{"compound": "C23Ga26H51 glass (density 1.929 g/cm³)", "method": "ML-r2SCAN+rVV10", "remark": "a learned potential made the glass", "modulus of elasticity in tension [GPa]": 89}
{"compound": "Al0.46Sc0.29Hf0.14Si0.11O1.625 glass", "method": "ML-r2SCAN+rVV10", "remark": "a learned potential made the glass", "modulus of elasticity in tension [GPa]": 134}
{"compound": "Hf0.65In0.22B0.13O1.825 glass", "method": "ML-r2SCAN+rVV10", "remark": "a learned potential made the glass", "modulus of elasticity in tension [GPa]": 129}
{"compound": "B20Ni25P38W17 glass", "method": "ML-r2SCAN", "remark": "a learned potential made the glass; the modulus is about 15% above a fully relaxed glass's", "modulus of elasticity in tension [GPa]": 139}
{"compound": "Zr0.64Hf0.36O2 glass", "method": "ML-r2SCAN+rVV10", "remark": "a learned potential made the glass", "modulus of elasticity in tension [GPa]": 143}
{"compound": "Pb0.51Bi0.49O1.245 glass", "method": "ML-r2SCAN+rVV10", "remark": "a learned potential made the glass", "modulus of elasticity in tension [GPa]": 31}
{"compound": "Al18Fe74Nb8 glass", "method": "ML-r2SCAN", "remark": "a learned potential made the glass; the modulus is about 15% above a fully relaxed glass's", "modulus of elasticity in tension [GPa]": 140}
{"compound": "amorphous Ta54Hf31W15 oxide", "method": "ML-r2SCAN+rVV10", "remark": "a learned potential made the glass", "modulus of elasticity in tension [GPa]": 86}
{"compound": "La0.69Al0.18Hf0.13O1.565 glass", "method": "ML-r2SCAN+rVV10", "remark": "a learned potential made the glass", "modulus of elasticity in tension [GPa]": 90}
{"compound": "B26Fe61Zr13 glass", "method": "ML-r2SCAN", "remark": "a learned potential made the glass; the modulus is about 15% above a fully relaxed glass's", "modulus of elasticity in tension [GPa]": 165}
{"compound": "Ti0.84Bi0.16O1.92 glass", "method": "ML-r2SCAN+rVV10", "remark": "a learned potential made the glass", "modulus of elasticity in tension [GPa]": 109}
{"compound": "W0.42Ba0.36Ga0.22O1.95 glass", "method": "ML-r2SCAN+rVV10", "remark": "a learned potential made the glass", "modulus of elasticity in tension [GPa]": 38}